Properties predicted by machine learning (not calculations)

[ML-r²SCAN+rVV10 with HSE06 band edges] Pd (001) deposited on LiCl (001): electron barrier = 4.10 eV
[ML-hybrid DFT (HSE06)] rhombohedral Ag3 Dy3 O8 Zn2 [R-3m]: electronic permittivity = 4.10
[ML-DFT (r2SCAN)] orthorhombic Ca1 Hg1 O6 Ti2 [Amm2]: hole mass = 1.71 m_e
[ML-DFT (r2SCAN)] amorphous As90Mg10 oxynitride with 22% N (remark: a learned potential made the glass): estimated gap with tail states = 2.58 eV
[ML-DFT (r2SCAN)] LuVGe [I4/mmm]: shear modulus = 63 GPa
[an ML model of a dielectric-dependent hybrid with spin–orbit coupling] LaScO3/LaYO3 on PbSn0.5Ti0.5O3(001) (remark: this method failed a lab check): electron barrier from the first layer into the second = 0.64 eV
[ML-r²SCAN+rVV10 on a learned potential's paths] rhombohedral Fe2N (diiron nitride) [R-3m], Fe interstitial migration, path: the easiest: migration barrier = 0.92 eV
[ML-r²SCAN+rVV10 with HSE06 band edges] As (0001)/1L-MoSSe (Se side down) junction (remark: this method failed a lab check): electron barrier = 0.66 eV